{"compound": "iron tin selenide Fe4SnSe3", "space_group": "I4/mmm, tetragonal", "method": "ML-DFT (r2SCAN)", "F_vib including zero-point energy at 100 K [meV atom⁻¹]": 23}
{"compound": "Zr2Co3Zn9", "space_group": "Cmcm", "method": "ML-DFT (r2SCAN)", "F_vib including zero-point energy at 100 K [meV atom⁻¹]": 26}
{"compound": "strontium tantalum tungsten oxide Sr2TaWO6", "space_group": "P-1, triclinic", "method": "ML-r²SCAN+U", "F_vib including zero-point energy at 100 K [meV atom⁻¹]": 55}
{"compound": "BeTeSe4", "space_group": "C2/m", "method": "ML-r²SCAN+rVV10", "F_vib including zero-point energy at 100 K [meV atom⁻¹]": 25}
{"compound": "Al4B6Te15", "space_group": "R3, rhombohedral", "method": "ML-DFT (r2SCAN)", "F_vib including zero-point energy at 100 K [meV atom⁻¹]": 38}
{"compound": "vanadium mercury oxide VHgO3", "space_group": "P21/c, monoclinic", "method": "ML-DFT (r2SCAN)", "F_vib including zero-point energy at 100 K [meV atom⁻¹]": 60}
{"compound": "Ca-Hg compound CaHg", "space_group": "P4/mmm, tetragonal", "method": "ML-DFT (r2SCAN)", "F_vib including zero-point energy at 100 K [meV atom⁻¹]": 6}
{"compound": "ZnNiGeO4", "space_group": "P4122, tetragonal", "method": "ML-r²SCAN+U", "F_vib including zero-point energy at 100 K [meV atom⁻¹]": 70}